# Machine-learning estimates for real and hypothetical materials (not first-principles results)

With ML-r2SCAN, we obtain for TiPd4SbAs2 [#123] a min. plasma freq. of 3.4 eV.